# ML estimates for materials that may not exist (not calculations)

When AlSb(110) covered by VNi3 is calculated with ML-r2SCAN with HSE06 band edges (remark: this method failed a lab check), the electron Schottky barrier is 0.89 eV.
We ran ML-HSE06 hybrid DFT on Na2CeGeSe4 in P2/m and found that its estimated E_gap is 0.97 eV.
When a dilute Ti solute in Rh in Fm-3m is calculated with ML-r2SCAN meta-GGA, the solution energy relative to the elemental solute is -2.68 eV.
We ran ML-r2SCAN meta-GGA on a Cr3Ir/a-ZrO2 gate stack (remark: a learned potential made the glass) and found that its unrelaxed W_ad is 3.12 J/m^2.
We ran ML-r2SCAN meta-GGA on a neutral Ba vacancy in Ba4Mg12As3Pd3 in P6_3/mmc (Ba-rich limit) and found that its ΔE_f is 2.00 eV.
When monolayer Sb2Te3 on Zn(0001) is calculated with ML-r2SCAN+rVV10, the work per unit area to rigidly separate the interface is 0.49 J/m^2.
We ran ML-r2SCAN+rVV10 with HSE06 band edges on a hexagonal MoP(0001)/cubic AlAs(110) Schottky contact, lattice match 3 (remark: this method failed a lab check) and found that its electron Schottky barrier is 0.85 eV.
When hexagonal PdTe(10-10)/monoclinic Nb2O5(100) is calculated with ML-r2SCAN+rVV10 (remark: this method failed a lab check), the interface separation energy is 0.34 J/m^2.
When amorphous Nb2O5-doped TiO2 (23.5 mol% Nb2O5) is calculated with ML-r2SCAN+rVV10 (remark: a learned potential made the glass), the Young's modulus E is 99 GPa.
When an a-La0.6Sc0.4O1.5/GaAs gate stack is calculated with ML-r2SCAN with hybrid band edges (remark: a learned potential made the glass; this method failed a lab check), the ΔE_c (barrier for electrons) is 2.01 eV.
We ran ML-r2SCAN meta-GGA on Sr2SnSe4Ga3 in P-4m2 and found that its heat of formation is -1.06 eV/atom.
When Ba2Rh4N3Sb in P-4m2 is calculated with ML-r2SCAN meta-GGA, the bare plasma frequency ω_pl is 3.54 eV.
We ran ML-HSE06 hybrid DFT on amorphous Ge22Te78 (remark: a learned potential made the glass) and found that its estimated E_g excluding tail states is 1.24 eV.
We ran ML-HSE06 hybrid DFT on PbAsO3F in P2_1/c (remark: without LO-TO splitting) and found that its highest phonon wavenumber at q = 0 (without LO–TO splitting) is 892 1/cm.
When the (100) surface of Ag2GeS3 in P21/c (from the bulk band edges) is calculated with ML-HSE06 hybrid DFT, the VBM depth below vacuum is 6.18 eV.
We ran ML-HSE06 with spin–orbit coupling on the Ga0.0625In0.9375As–Ga0.6875In0.3125Sb heterointerface, coherently strained to (001)-oriented Al0.8125Ga0.1875Sb (remark: this method failed a lab check) and found that its valence band lineup (In0.9375Ga0.0625As measured from In0.3125Ga0.6875Sb) is -0.58 eV.
We ran ML-r2SCAN+U on ZrTi2In2MoO11 in P4/nmm and found that its hole effective mass is 6.3 m_e.
We ran ML-r2SCAN meta-GGA on LaRu2NbP in Cmcm and found that its shear modulus μ is 53 GPa.
We ran ML-r2SCAN+rVV10 on C17H18O4S in P2_1 and found that its heat of formation is -0.19 eV/atom.
When RbLa4SnTe4(1 2 0) in P2/m is calculated with ML-r2SCAN+rVV10, the work function φ is 3.07 eV.
We ran ML-r2SCAN+rVV10 on a-SiO2-ZrO2-B2O3 (25.8 mol% ZrO2 and 3.1 mol% B2O3, balance SiO2) (remark: a learned potential made the glass) and found that its Young's modulus E is 66 GPa.
When cubic YSb(100)/tetragonal Ca4As2O(001) is calculated with ML-r2SCAN+rVV10 (remark: this method failed a lab check), the interface separation energy is 0.82 J/m^2.
When the Pb0.5Ba0.5ZrO3–KNb0.5Ta0.5O3 heterointerface, coherently strained to (001)-oriented Sr0.5Pb0.5HfO3 is calculated with an ML model of a dielectric-dependent hybrid with spin–orbit coupling (remark: this method failed a lab check), the conduction band lineup (KTa0.5Nb0.5O3 measured from Ba0.5Pb0.5ZrO3) is -1.61 eV.
We ran ML-HSE06 with spin–orbit coupling on the InAs0.375P0.0625Sb0.5625–GaSb heterointerface, coherently strained to (001)-oriented GaSb (remark: this method failed a lab check) and found that its conduction band lineup (GaSb measured from InAs0.375P0.0625Sb0.5625) is 0.56 eV.
When monolayer ZrSe3 on Cu(110) is calculated with ML-r2SCAN+rVV10 with HSE06 band edges (remark: this method failed a lab check), the electron Schottky barrier is 0.27 eV.
We ran ML-r2SCAN+rVV10 on Cu3CdSbS5 in P6_3/mmc and found that its bare plasma frequency ω_pl is 1.55 eV.
When tetragonal Ba2ZrO4(001) grown on orthorhombic SrBi2Ta2O9(100) is calculated with ML-r2SCAN+rVV10 with HSE06 band edges, the valence band lineup (Ba2ZrO4 measured from SrBi2Ta2O9) is 0.37 eV.
We ran ML-r2SCAN+rVV10 with HSE06 band edges on monoclinic ZnWO4(010) grown on cubic BaSnO3(100) and found that its valence band lineup (ZnWO4 measured from BaSnO3) is -1.16 eV.
When In and Ir on each other's sites in Ir5InP in P4/mmm (charge: 0) is calculated with ML-r2SCAN meta-GGA, the close anti-site pair energy is 1.88 eV.
When Li5SnP3(0 1 0) in C2/c is calculated with ML-r2SCAN meta-GGA, the VBM depth below vacuum is 4.24 eV.
We ran ML-r2SCAN meta-GGA on LaAuFeAl in F-43m and found that its shear modulus μ is 20.7 GPa.
We ran an ML model of a dielectric-dependent hybrid with spin–orbit coupling on β-Al1.5In0.25Ga0.25O3/β-Sc1.5Lu0.5O3 on β-Al0.75In0.25GaO3(010) (remark: this method failed a lab check) and found that its valence band lineup (β-Al1.5In0.25Ga0.25O3 measured from β-Sc1.5Lu0.5O3) is -0.56 eV.